Task: estimate the ML-r²SCAN result for the Mn_Si + Si_Mn antisite pair in NbMnSi (Pnma) (charge: 0).
Answer: site-exchange energy for two neighboring atoms 2.77 eV

Task: estimate the ML-r²SCAN result for the (120) surface of Na3TaO4 (Pmn21).
Answer: IP 5.20 eV

Q: What does ML-r²SCAN give for a neutral N vacancy defect in YNb3N4 (Pm-3m) (N-rich regime)?
A: The defect formation enthalpy ΔHf is 1.29 eV.

Task: estimate the ML-r2SCAN with HSE06's shift result for melt-quenched amorphous Si16.2Hf11.4Al6.9O65.5 (remark: a learned potential made the glass; this method failed a lab check).
Answer: predicted Tauc-plot optical bandgap 6.09 eV

Q: What does ML-r2SCAN+D3 give for melt-quenched amorphous GeSiTeS (atomic ratio Ge:Si:Te:S = 48:4:22:26) (remark: a learned potential made the glass)?
A: The energy of formation (E_form) is -0.07 eV/atom.

Q: What does ML-r²SCAN give for IrAu2 (I4/mmm)?
A: The free-carrier plasma frequency is 5.82 eV.

Task: estimate the ML-r2SCAN with hybrid band edges result for the amorphous ScGaO3/Ge insulator-semiconductor interface (remark: a learned potential made the glass; this method failed a lab check).
Answer: conduction-edge offset (barrier for electrons) 1.72 eV

Task: estimate the ML-r2SCAN+rVV10 result for MnSiTe2 (R3m).
Answer: predicted E_gap 0.17 eV

Q: What does ML-r2SCAN+rVV10 give for amorphous Cu49Zr37Al14 oxide (remark: a learned potential made the glass)?
A: The formation energy relative to the pure elements is -2.65 eV/atom.

Q: What does ML-r2SCAN+rVV10 give for an orthorhombic InGaN2(010) [wurtzite (10-10)]/monoclinic BiVO4(010) stack (remark: this method failed a lab check)?
A: The W_sep is 1.32 J/m2.

Q: What does ML-r2SCAN+rVV10 give for Na2Te (Fm-3m) (at 300 K)?
A: The isotope-pure lattice thermal conductivity (LTC) is 4.0 W/mK.

Q: What does ML-r2SCAN+rVV10 give for a Dy3BeZrS7(11-20) slab (P63)?
A: The E_vac − EF is 3.26 eV.